# Learned estimates of DFT results for materials that may not exist (not first-principles results)

Calculations on Ga₂NiTe₄ (I4̄2m, tetragonal) with ML-r²SCAN+rVV10 yield a shear modulus G of 20 GPa.
Calculations on AuBSe (P2₁/c, monoclinic) with ML-HSE06 yield a predicted energy gap of 1.0 eV.
With ML-r2SCAN, we obtain for the (401̄) PtS₄V₂ surface (C2/m, monoclinic) a work function Φ of 5.3 eV.
With ML-r2SCAN, we obtain for SrPt4P6 (C2/m) (at 300 K) a lattice thermal conductivity without isotope scattering of 16 W/mK.
With ML-r²SCAN, quasi-harmonic to first order, we obtain for FeSi₄Ta (P4/mmm, tetragonal) an α_V/3 at 300 K (r2SCAN) of 7 ×10⁻⁶ K⁻¹.
Calculations on BaSi₆ on a diamond(111) substrate with ML-r²SCAN with HSE06 band edges (remark: this method failed a lab check) yield an electron injection barrier of 4.1 eV.
With ML-r²SCAN+rVV10 with HSE06 band edges, we obtain for a Mg-for-Al substitution (Mg_Al) in AlSb (remark: further charges may be stable) a (0/-1) thermodynamic transition level above the valence band edge of 0.0 eV.
Calculations on AlBe₃CuO₅ (P3m1, trigonal) with ML-r2SCAN yield a predicted energy gap of 2.7 eV.
With ML-r²SCAN+rVV10 with HSE06 band edges, we obtain for a Ge-for-B substitution (Ge_B) in B₂S₃ (Cm, monoclinic) (at the allowed chemical potentials that minimize its formation energy) (remark: further charges may be stable) an energy of defect formation with the Fermi level at the gap centre of 1.8 eV.
Calculations on a-Y₂O₃-Al₂O₃-SiO₂ (34.7 mol% SiO₂ and 30.6 mol% Al₂O₃, balance Y₂O₃) with ML-r2SCAN (remark: a learned potential made the glass) yield a formation energy per atom of -3.4 eV/atom.
Calculations on NiAl(110)/Y₂O₃(110) (bixbyite type) with ML-r²SCAN+rVV10 (remark: this method failed a lab check) yield an ideal work of separation (W_sep) of 1.3 J m-2.
Calculations on a-Ti₀.₉N₀.₁ (mass density 2.373 g cm⁻³) with ML-r2SCAN (remark: a learned potential made the glass) yield a static dielectric constant ε_0 of 16.
With ML-r²SCAN+rVV10, we obtain for cubic Mo₃Si(100) with an orthorhombic Ca₃GeO(121) overlayer, coincidence cell 2 (remark: this method failed a lab check) a separation work of 2.1 J m-2.
Calculations on triclinic Ca₂V₂O₇(001) with a hexagonal Ta₃AlC₂(0001) overlayer with ML-r²SCAN+rVV10 (remark: this method failed a lab check) yield a separation work of 2.6 J m-2.
With ML-r2SCAN, we obtain for FrRb2Ni2F7 (I4/mmm) a predicted energy gap of 3.5 eV.
With ML-r2SCAN, we obtain for the (010) As₂LiNa₂Sc surface (Ibam, orthorhombic) an ionization potential (IP) of 3.0 eV.
Calculations on tetragonal ZnSnP₂(110) with a TiSi₂(010) (Cmcm) overlayer with ML-r²SCAN+rVV10 with HSE06 band edges (remark: this method failed a lab check) yield an electron injection barrier of 1.0 eV.
With ML-r2SCAN, we obtain for NaBSe2 (R-3c) a hole eff. mass of 1.0 m0.
Calculations on the (0001) HfRu₃ScTi surface (P3m1, trigonal) with ML-RPBE yield a DFT-RPBE adsorption energy E_ads of N of -1.1 eV.
Calculations on amorphous Ag36Ge52S12 with ML-r²SCAN+rVV10 (remark: a learned potential made the glass) yield a density of 6.6 g/cm3.
With ML-r2SCAN, we obtain for La₆₄Ca₂₀Ti₁₆ metallic glass (remark: a learned potential made the glass) a density of 4.9 g/cm3.
Calculations on Ce₂Cs₃Te₆Tl (C2/m, monoclinic) with ML-r²SCAN+rVV10 yield a predicted energy gap of 0.4 eV.
With ML-r²SCAN with HSE06 band edges, we obtain for ScCu on a β-Ga₂O₃(2̄01) substrate (remark: this method failed a lab check) an electron injection barrier of -0.3 eV.
With ML-r²SCAN+rVV10 with HSE06 band edges, we obtain for Au(001)/BAs(110) (zinc blende type) an electron injection barrier of 1.5 eV.
With ML-r²SCANh, we obtain for F₄LiOTa (P4/nmm, tetragonal) (remark: without LO-TO splitting) a maximum zone-center phonon frequency (no LO-TO splitting) of 891 cm⁻¹.
Calculations on Ba₂O₄Pd (I4/mmm, tetragonal) with ML-r2SCAN yield an ω_p of 2.6 eV.
With ML-r²SCAN+rVV10, we obtain for the (001) surface of Ca2Cd2TeSe3 (C2) (from the bulk band edges) an ionization potential (IP) of 6.1 eV.
With ML-r²SCAN+rVV10, we obtain for Au₈CrGe₂₇Te₃₆ (Amm2, orthorhombic) a compression modulus of 42 GPa.
Calculations on V₂H on an InAs(001) substrate with ML-r2SCAN yield an interface energy of 0.7 J m-2.
With ML-r²SCAN+rVV10, we obtain for C24H16Cl2CuN2O4 (P-1) a compression modulus of 15 GPa.
Calculations on the interface between Nb₃Re and a-ZrO₂ with ML-r2SCAN (remark: a learned potential made the glass; this method failed a lab check) yield an EWF of 3.9 eV.
Calculations on Pt(001) on NbN(001) (rock salt structure) with ML-r²SCAN+rVV10 (remark: this method failed a lab check) yield an ideal work of separation (W_sep) of 3.5 J m-2.